Machine-learning estimates, not calculations

Compound & Space group & Case & Method & Remark & Result \\
\hline
wurtzite AlN & P63mc & empty Al lattice site immediately neighbouring Ag occupying one Al site & ML-predicted HSE06 & shallow levels aren't counted & transition level above valence band (+1/0) 1.1 eV \\
C & Fd-3m & nearest-neighbour configuration of As substituting for C and the Ti-on-C substitution & ML-predicted HSE06 & shallow levels aren't counted & +1/0 level relative to the VBM 2.77 eV \\
anatase TiO2 & - & Li on Ti's site next to interstitial H & ML-predicted HSE06 & shallow levels aren't counted & transition level above valence band (+2/+1) 0.9 eV \\
sapphire (Al2O3) & - & Zr_Al substitution paired with a Mn atom at an interstitial site & estimated HSE06 & shallow levels aren't counted & transition level for +5/+4 relative to the VBM 0.25 eV \\
4H-SiC & - & first-neighbour pair formed by the Cr interstitial and the O-on-C substitution & ML-HSE06 & shallow levels aren't counted & +3/+2 charge-state transition energy above the VBM 0.46 eV \\
wurtzite BeO & - & complex of Ga substituting for Be and Zr at a Be site & ML-HSE06 & shallow levels aren't counted & (+3/+2) level measured from the valence band maximum 5.1 eV \\
monoclinic ZrO2 & P21/c & Ca on Zr's site next to W on Zr's site & surrogate HSE06 & shallow levels aren't counted & transition level above valence band (+2/0) 0.88 eV \\
monoclinic HfO2 & - & interstitial Cr next to interstitial Cu & ML-predicted HSE06 & shallow levels aren't counted & thermodynamic 0/-1 level above the valence band 4.9 eV \\
A-type La2O3 & - & interstitial H next to interstitial Li & surrogate HSE06 & shallow levels aren't counted & transition level above valence band (0/-2) 5.21 eV \\
zinc-blende InP & F-43m & complex of Ca replacing an In atom and substitutional Nb on the In sublattice & surrogate HSE06 & shallow levels aren't counted & 0/-1 thermodynamic level (from VBM) 1.32 eV \\
argutite (GeO2) & - & substitutional aluminum on the germanium sublattice next to tin on the germanium site & estimated HSE06 & shallow levels aren't counted & ε(0/-1) above the valence band maximum 0.3 eV \\
bixbyite In2O3 & Ia-3 & K on In's site next to interstitial O & estimated HSE06 & shallow levels aren't counted & transition level for 0/-1 relative to the VBM 1.54 eV \\